Estimates for ideal, clean interfaces

We ran estimated r2SCAN+rVV10 on orthorhombic LaRh(010) on a cubic Xe(110) substrate (remark: this method failed a lab check: work of separation) and found that its ideal work of separation (W_sep) is 0.2 J m-2.
We ran estimated r2SCAN+rVV10 on cubic GaSb(111)B on a cubic Rb2O(111) substrate and found that its ideal work of separation (W_sep) is 1 J m-2.